crystal & symmetry & functional & E$_{coh}$ [eV/atom] \\
\hline
NaHGe$_{4}$O$_{4}$Cl$_{2}$ & #1 & ML-r2SCAN & 4.03 \\
intermetallic RhFe$_{6}$Bi$_{4}$ & #123 & ML-r2SCAN & 3.60 \\